SrZnNiO3 (P4mm, tetragonal) was studied in ML-r²SCAN+U and HSE06, where its static dielectric constant κ equals 14.2.

LSO (C222, orthorhombic) was studied in ML-r²SCAN, where its static dielectric constant κ equals 10.0.

Sr3CaSe4 (Pmn2_1, orthorhombic) was studied in ML-r²SCAN and r²SCAN+rVV10, where its static dielectric constant κ equals 9.7.

CsMgInSe3 (Cm) was studied in ML-r²SCAN and r²SCAN+rVV10, where its static dielectric constant κ equals 8.6.

Within ML-r²SCAN and HSE06, CsCo2F5 (P1) is found to have a static dielectric constant κ of 6.9.

Within ML-r²SCANh, BeSiHg2S5 (P-1) is found to have a static dielectric constant κ of 13.7.

Within ML-r²SCAN and r²SCAN+rVV10, Rb2CuP (Pnma) is found to have a static dielectric constant κ of 9.8.

Within ML-r²SCAN+rVV10, RbNaGe2Cl6 (R3, rhombohedral) is found to have a static dielectric constant κ of 8.3.

CH3CoNa3O7P2 (P2_1/m, monoclinic) was studied in ML-r²SCAN and r²SCAN+rVV10, where its static dielectric constant κ equals 5.59.

MgInGaSe4 (I-4, tetragonal) was studied in ML-r²SCAN and r²SCAN+rVV10, where its static dielectric constant κ equals 8.8.

Li3Zn2F7 (I4/mmm) was studied in ML-r²SCAN+U and HSE06, where its static dielectric constant κ equals 11.7.

CuCrO6 (R-3) was studied in ML-r²SCAN+U, with HSE06's ε∞, where its static dielectric constant κ equals 15.2.